Estimated by a model fitted to DFT

Formula	Method	Ideal work of separation (W_sep) [J/m2]
tetragonal Na₂HgO₂ (110) deposited on cubic IrSb₃ (110)	surrogate r2SCAN+rVV10	0.78